Rough figures, taken from calculations and perturbed at random

WS2, mobile interstitial Cr with charge +1, bulk 2H, unpaired electrons: 5 | approximate r2SCAN | migration enthalpy (within the (0 0 1) plane) 0.47 eV